Surrogate-model predictions

C, interstitial S atoms [-2], diamond-cubic; surrogate r2SCAN; migration barrier 3.8 eV
BeO, interstitially diffusing Sc [+3], wurtzite; surrogate HSE06; migration barrier 1.91 eV
wurtzite AlN, Hf on Al's site next to interstitial Co; estimated HSE06; energy gain upon Hf_Al(0) + Co_i(-1) → Hf_Al–Co_i(-1) 1.33 eV
anatase (TiO2), Al on Ti's site next to La on Ti's site; ML-HSE06; binding energy when E_F lies at the conduction band's bottom 0.07 eV
polar orthorhombic HfO2 (Pca21), Mo substituting for Hf as a nearest neighbour of a single Zr atom replacing Hf; estimated HSE06; binding energy (positive if they attract) (Mo_Hf(-5) + Zr_Hf(-1) → Mo_Hf–Zr_Hf(-6)) -0.19 eV
h-BN, N_B-K_i complex; ML-estimated HSE06; association energy for N_B(-1) + K_i(+1) → N_B–K_i(0) 3.05 eV
4H-SiC, substitutional boron on the carbon sublattice paired with chlorine at a silicon site; ML-HSE06; binding energy with the Fermi level at mid-gap 2.21 eV
cuprite Cu2O, C_Cu-N_O complex; estimated HSE06 (remark: shallow levels aren't counted); transition level above valence band (+1/0) 0.09 eV
GaP, As_P + V_P complex, q = +1, zinc-blende; ML-r2SCAN; long-range migration barrier 2.8 eV
2H-MoS2, Cl on S's site next to Sn on Mo's site; ML-estimated HSE06; binding energy in the neutral charge state 1.51 eV
zinc-blende ZnS, Ca_Zn-Ga_Zn pair; ML-predicted HSE06 (remark: shallow levels aren't counted); transition level for +1/-1 relative to the VBM 3.1 eV
HfSiO4 (I41/amd), Ta on the Hf sublattice and one F atom in place of a host O atom on neighbouring sites; ML-HSE06; binding energy of the neutral pair 1.37 eV
α-quartz SiO2, extra Cu atom between lattice sites with Sr substituting for Si as its nearest neighbour; ML-estimated HSE06; binding energy of the pair in charge state +1 2.77 eV
α-quartz GeO2 (P3121), Mg on Ge's site next to W on Ge's site; surrogate HSE06; fixed-charge binding energy (q = -1) 1.95 eV
Hf0.5Zr0.5O2 in hafnia's polar orthorhombic form, with Hf and Zr in alternate (001) planes, bromine replacing an oxygen atom paired with a zirconium atom at an interstitial site; ML-predicted HSE06; binding energy of the +1 complex 0.32 eV
wurtzite GaN, Li interstitial directly beside C on the Ga sublattice; surrogate HSE06 (remark: shallow levels aren't counted); transition level above valence band (+1/0) 2.9 eV
θ-Al2O3, As_O-Hf_Al pair; ML-estimated HSE06 (remark: shallow levels aren't counted); thermodynamic charge transition level (+1/0) from the valence band 2.46 eV
monoclinic ZrO2 (P21/c), niobium at a zirconium site paired with a nitrogen atom at an interstitial site; ML-estimated HSE06; pair binding energy (Nb_Zr(0) + N_i(-2) → Nb_Zr–N_i(-2)) 0.35 eV
WS2, mobile interstitial Li with charge +1, bulk 2H; ML-predicted r2SCAN; migration barrier 0.63 eV
diamond cubic Si (Fd-3m), Re on Si's site next to interstitial F; surrogate HSE06; binding energy with pair and constituents neutral 1.76 eV
romarchite (SnO), In on Sn's site next to P on O's site; ML-predicted HSE06; neutral binding energy 0.49 eV
zinc-blende GaAs (F-43m), In on Ga's site next to interstitial vanadium (V, which isn't a vacancy); ML-predicted HSE06 hybrid DFT; complex binding energy (positive if bound) for Fermi energy at the conduction band edge 0.09 eV
bixbyite Sc2O3, nearest-neighbor pair of an extra, interstitial Cr atom and a N atom occupying an O site; ML-HSE06; binding energy when E_F lies at mid-gap 1.53 eV
ZrSiO4 (I41/amd), Na in place of one Si atom paired with a missing Si atom; ML-estimated HSE06; reaction energy gain for Na_Si(-3) + v_Si(-2) → Na_Si–v_Si(-5) -0.39 eV
bixbyite In2O3 (Ia-3), vacancy left by a missing In atom paired with one As atom in place of a host In atom at nearest-neighbour distance; ML-HSE06 (remark: shallow levels aren't counted); transition level above valence band (+3/+2) 0.19 eV
fcc Rh, vacancy-mediated F_Rh (V_Rh partner); ML-predicted r2SCAN; activation energy for migration 1.16 eV
B1 MgO, Co_i defect next to the N_i defect; ML-estimated HSE06 (remark: shallow levels aren't counted); thermodynamic +1/0 level above the valence band 3.56 eV
InGaZnO4 (P2/m), Na_In-P_O complex, an ordered alloy; ML-HSE06; binding energy with pair and constituents neutral 3.72 eV
rutile SnO2, Al_Sn-Mg_Sn pair; estimated HSE06 (remark: shallow levels aren't counted); (0/-1) level measured from the valence band maximum 1.04 eV
Si2N2O (Cmc21), Mn migration by the interstitial mechanism, orthorhombic, charge 0; surrogate HSE06; migration barrier 0.42 eV
rhombohedral LaAlO3, O on La's site next to Ta on Al's site; ML-predicted HSE06; binding energy (positive if they attract) (O_La(+3) + Ta_Al(+2) → O_La–Ta_Al(+5)) -0.14 eV